Rough figures, taken from calculations and perturbed at random

{"formula": "4H-silicon carbide", "case": "C_{i}–C_{Si} pair", "xc": "approximate HSE06", "binding energy (positive if they attract) (C_Si(0) + C_i(-1) → C_Si–C_i(-1)) [eV]": 3.6}
{"formula": "α-quartz silicon dioxide", "sg": "P3221, no. 154", "case": "Zr_{Si}–Ga_{Si} pair", "xc": "approximate HSE06", "binding energy (positive if they attract) (Ga_Si(-1) + Zr_Si(0) → Ga_Si–Zr_Si(-1)) [eV]": -0.26}
{"formula": "θ-Al2O3", "sg": "C2/m", "case": "F on O's site next to a vacancy of Al", "xc": "approximate HSE06", "remark": "v_Al(+2) can rearrange into a lower defect; the host may rearrange around v_Al(+2)", "binding energy (positive if they attract) (Fermi level at the valence band's top) [eV]": 0.11}
{"formula": "wurtzite GaN", "sg": "P63mc", "case": "B on Ga's site next to Fe on Ga's site", "xc": "approximate HSE06", "binding energy (positive if they attract) (Fermi level at the valence band's top) [eV]": 0.05}
{"formula": "diamond cubic silicon", "case": "Bi_{Si}–Au_{Si} pair", "xc": "approximate HSE06", "binding energy (positive if they attract) (Au_Si(-1) + Bi_Si(+1) → Au_Si–Bi_Si(0)) [eV]": 0.94}
{"formula": "β-gallia", "case": "N_{O}–Ge_{Ga} pair", "xc": "approximate HSE06", "binding energy (positive if they attract) (Ge_Ga(+1) + N_O(0) → Ge_Ga–N_O(+1)) [eV]": -0.08}
{"formula": "m-hafnium dioxide", "case": "Ti_{Hf}–Lu_{Hf} pair", "xc": "approximate HSE06", "transition level above valence band (0/-1) [eV]": 0.79}
{"formula": "InGaZnO4 (IGZO)", "sg": "P2/m, no. 10", "case": "Zn_{Ga}–W_{In} pair, an ordered alloy", "xc": "approximate HSE06", "transition level above valence band (+1/0) [eV]": 2.32}
{"formula": "monoclinic ZrO2", "sg": "P21/c", "case": "F on O's site next to a vacancy of O", "xc": "approximate HSE06", "transition level above valence band (+3/+2) [eV]": 3.69}
{"formula": "HfZrO4", "sg": "Pc", "case": "Ga on Hf's site next to Sc on Hf's site, an ordered alloy", "xc": "approximate HSE06", "remark": "the host may rearrange around Ga_Hf–Sc_Hf(+1); a lower state of Ga_Hf–Sc_Hf(+1) may be missing; the host may rearrange around Ga_Hf(+1)", "binding energy (positive if they attract) (Ga_Hf(+1) + Sc_Hf(0) → Ga_Hf–Sc_Hf(+1)) [eV]": 1.75}
{"formula": "cubic diamond (carbon)", "case": "As_{C}–As_{C} pair", "xc": "approximate HSE06", "binding energy (positive if they attract) (Fermi level at mid-gap) [eV]": -3.4}
{"formula": "hexagonal La2O3", "sg": "P-3m1", "case": "Zr on La's site next to a vacancy of O", "xc": "approximate HSE06", "transition level above valence band (+3/+2) [eV]": 4.11}
{"formula": "β-Si3N4", "sg": "P63/m", "case": "C on Si's site next to Hf on Si's site", "xc": "approximate HSE06", "binding energy (positive if they attract) (between neutral defects) [eV]": 0.74}
{"formula": "bixbyite yttrium(III) oxide", "sg": "Ia-3, no. 206", "case": "V_{O}-mediated F_{O} diffusion, q=+1", "xc": "approximate r²SCAN", "migration barrier (in all three dimensions) [eV]": 1.7}
{"formula": "w-aluminum nitride", "case": "V_{N}–S_{N} pair", "xc": "approximate HSE06", "remark": "S_N–v_N(+4) may not be converged", "transition level above valence band (+4/+3) [eV]": 0.22}
{"formula": "hafnon (hafnium orthosilicate)", "case": "V_{Hf}", "xc": "approximate HSE06", "remark": "the host may rearrange around v_Hf(+1)", "transition level below conduction band (+1/0) [eV]": 7}